Estimates, from a fitted model

Columns: ML-estimated Young's modulus E [GPa]; ML-estimated Vickers hardness [GPa]; ML-estimated room-temperature thermal conductivity [W/(cm K)]; ML-estimated Debye temperature [K]; ML-estimated bulk modulus [GPa]
Hf0.13Ta0.87C0.94, 509 21.1 0.340 584 332
Ta<sub>0.11</sub>Ti<sub>0.65</sub>Mn<sub>0.2208</sub>Fe<sub>0.0192</sub>C, 417 27.5 0.176 786 253
Ni4Sb5.7Sn6.3, 111 4.29 0.339 256 87
Mn<sub>2.4</sub>Co<sub>0.6</sub>MgN<sub>0.96</sub>, 186 7.2 0.080 428 110
Nb<sub>5.35</sub>Co<sub>7.65</sub>, 228 13.3 0.103 383 218
La<sub>0.22</sub>Ho<sub>2.78</sub>NbO<sub>7</sub>, 195 8.8 0.0092 434 138
LiInGe0.8Si0.2, 82 3.88 0.0356 315 53
Si8Cu5, 146 8.1 0.243 453 111
GdGa<sub>3</sub>Ni, 126 4.27 0.203 295 93
Ta<sub>5</sub>Si<sub>4</sub>, 324 15.9 0.153 427 223
Zn<sub>0.9</sub>Sb<sub>0.1</sub>O, 117 5.1 0.057 405 136
Nb<sub>2</sub>PbC, 183 3.44 0.252 297 165
cubic Ir<sub>0.9</sub>Mg<sub>0.1</sub> (Fm-3m, no. 225), 461 4.33 0.78 389 312
Cd<sub>0.92</sub>Fe<sub>4</sub>Sb<sub>1.27</sub>Ge<sub>10.73</sub>, 149 6.3 0.057 344 108
Ti0.36Zr0.3655Hf0.0645V0.21C, 417 26.7 0.182 730 229
GdNbTaTiZrC<sub>5</sub>, 369 18.7 0.154 545 215
SmN2, 201 10.9 0.086 409 147
Ti0.95Zr0.05Te2, 51 1.31 0.053 196 29.2
Ti6Mn16Ge7, 198 8.4 0.077 445 125
Rh<sub>0.02</sub>Ir<sub>0.98</sub>, 522 1.80 1.42 413 351
Pr2O0.05Mn16.95C1.77, 160 6.8 0.0321 371 108
Ti2ScSe (P63/mmc), 145 5.1 0.121 364 97
La4Mn2In0.846N0.094Ge4, 96 4.35 0.0120 250 70
RuW2, 326 8.0 0.208 355 321
Gd<sub>2</sub>Al<sub>2</sub>C<sub>3</sub>, 199 8.6 0.069 459 123
Ta2V3.43Si0.57, 234 10.4 0.106 368 200
GaNi<sub>2</sub>Au<sub>3</sub>, 116 3.12 0.390 224 167
In<sub>4</sub>C<sub>3</sub>, 131 5.7 0.099 312 98
HfZrWC<sub>2.9</sub>N<sub>0.1</sub>, 449 22.5 0.151 576 277
BRh<sub>2</sub>, 200 7.4 0.200 371 248
Ta0.9Nb0.1C0.94 (Fm-3m), 509 18.5 0.454 606 344
TiCoP, 313 9.1 0.111 617 201